# Predictions of a model fitted to DFT for materials that may not exist (not simulated directly)

V in Al at 800 K by ML-DFT-r2SCAN → free energy of segregation to grain boundaries -0.22 eV
zirconium in cobalt at 550 K by ML-DFT-r2SCAN → free energy of segregation to grain boundaries -1.00 eV
copper in titanium at 650 K by ML-DFT-r2SCAN → free energy of segregation to grain boundaries -0.41 eV
B in Ni at 600 K by ML-DFT-r2SCAN → free energy of segregation to grain boundaries -1.62 eV